# Neural-network predictions for known or invented materials (not calculations)

Within ML-r²SCAN and r²SCAN+rVV10, SrFe2O4 (R-3m) is found to have a static dielectric constant of 12.

FeNiAu2S4O17 (P2/m, no. 10) was studied in ML-DFT-r2SCAN, where its static dielectric constant equals 7.

Within ML-DFT-r2SCAN, Ba4Nb2WO12 (R3m) is found to have a static dielectric constant of 55.

ordered Sr0.5Ca1.5Ge (Pmc2_1, no. 26) was studied in ML-r²SCANh, where its static dielectric constant equals 23.

Within ML-DFT-r2SCAN, silver orthogermanate (P4_2/n, no. 86) is found to have a static dielectric constant of 9.

Within ML-DFT-r2SCAN, CaSnGe3O9 (P-6c2, no. 188) is found to have a static dielectric constant of 8.

Within ML-r²SCAN and PBEsol+U, Zn4MnSe5 (zinc manganese selenide) (Cm, no. 8) is found to have a static dielectric constant of 10.

Within ML-DFT-r2SCAN, CaIn2ThO6 (R3) is found to have a static dielectric constant of 15.

Na4Cu2TiSnO8 (P-1, no. 2) was studied in ML-r²SCAN+U and HSE06, where its static dielectric constant equals 15.

Within ML-r²SCAN and r²SCAN+rVV10, Cs3Rb3Na4Hf2Te9 (Pmm2, no. 25) is found to have a static dielectric constant of 7.

Cs3Ba2VTe3O14 (Pnma, no. 62) was studied in ML-DFT-r2SCAN, where its static dielectric constant equals 11.

Within ML-DFT-r2SCAN, MgZnCu4Ge2Se4S4 (P1) is found to have a static dielectric constant of 11.